Estimated by a model fitted to DFT

According to ML-predicted r²SCAN+rVV10, Sb (0001)/Ta (100) has a W_sep of 2.6 J/m². At the ML-predicted r²SCAN+rVV10 level, HoTl (110)/BaCO3 (101) (remark: this method failed a lab check: work of separation) shows a W_sep of 0.9 J/m². According to ML-predicted r²SCAN+rVV10, HgIn (01-12)/Hf2Te (001) has a W_sep of 1.1 J/m². According to ML-predicted r²SCAN+rVV10, P4/mmm SrNb4O6(001) on Pm-3m SrMg(111) has a W_sep of 1.8 J/m².